Machine-learning estimates, not calculations

Q: What does ML-estimated HSE06 give for the Al–Mg complex (Al_Ga–Mg_Ga) in IGZO in P2/m (an ordered alloy) (remark: shallow levels aren't counted)?
A: The acceptor level (0/-) above Ev is 0.43 eV.

Q: What does ML-HSE06 give for the vacancy–Cl complex (V_Ge–Cl_i) in germanium?
A: The association energy (energy cost of separating the pair) for (V_Ge–Cl_i)[2-] from V_Ge[3-] + Cl_i[+] is 2.23 eV.

Q: What does ML-estimated HSE06 give for the Hf–Sn complex (Hf_Ti–Sn_Ti) in anatase titanium dioxide in I41/amd?
A: The association energy (energy cost of separating the pair) for n-type limit, EF = Ec is -0.05 eV.

Task: estimate the estimated HSE06 result for the Cl–Ge complex (Cl_Se–Ge_Zn) in zinc selenide (remark: shallow levels aren't counted).
Answer: transition level (3+/+) above Ev 0.61 eV

Q: What does ML-HSE06 give for the P–Zn complex (P_Al–Zn_Al) in alpha-aluminum oxide?
A: The association energy (energy cost of separating the pair) for (P_Al–Zn_Al)[3-] from P_Al[2-] + Zn_Al[-] is -0.41 eV.

Task: estimate the surrogate HSE06 result for a vacancy of Hf next to interstitial O in monoclinic HfO2 in P21/c.
Answer: association energy (energy cost of separating the pair) for (V_Hf–O_i)[2-] from V_Hf[2-] + O_i[0] 2.07 eV

Task: estimate the estimated HSE06 result for S on N's site next to W on Si's site in Si2N2O in Cmc21 (remark: shallow levels aren't counted).
Answer: triple donor level (3+/2+) above Ev 1.35 eV

Task: estimate the estimated HSE06 result for the C–Mn complex (C_Ge–Mn_i) in quartz-type germania.
Answer: association energy (energy cost of separating the pair) for (C_Ge–Mn_i)[2+] from C_Ge[0] + Mn_i[2+] 1.28 eV

Task: estimate the ML-HSE06 result for Ti on La's site next to interstitial H in rhombohedral LaAlO3 in R-3c.
Answer: association energy (energy cost of separating the pair) for (Ti_La–H_i)[2-] from Ti_La[-] + H_i[-] 0.53 eV

Task: estimate the ML-estimated r2SCAN result for V_O-mediated P_O diffusion in α-quartz silica in P3221 (charge state +1).
Answer: migration barrier 3.9 eV

Task: estimate the ML-HSE06 result for the C–Y complex (C_Zr–Y_Zr) in baddeleyite (zirconium dioxide) (remark: shallow levels aren't counted).
Answer: triple donor level (3+/2+) above Ev 0.22 eV

Task: estimate the ML-predicted HSE06 result for the Co–F complex (Co_i–F_i) in zinc-blende GeSi in F-43m (an ordered alloy).
Answer: association energy (energy cost of separating the pair) for (Co_i–F_i)[2+] from Co_i[+] + F_i[+] -0.01 eV